Neural-network predictions for real and hypothetical materials (not simulated directly).

hexagonal LaCo3Pt2 [P6/mmm] / ML-r²SCAN / A^U 0.3